Machine-learning estimates, not calculations

compound, symmetry, case, functional, remark, result
theta-Al2O3, C2/m, Nb on Al's site next to P on O's site, ML-HSE, shallow levels aren't counted, ε(+/0) − Ev 4.16 eV
m-hafnium oxide, -, (Nb_{Hf} + Nb_{Hf}) complex, ML-estimated HSE, shallow levels aren't counted, ε(-/2-) − Ev 4.8 eV
β-Ga2O3, C2/m, Cd on Ga's site next to Li on Ga's site, surrogate HSE, shallow levels aren't counted, ε(+/0) − Ev 0.94 eV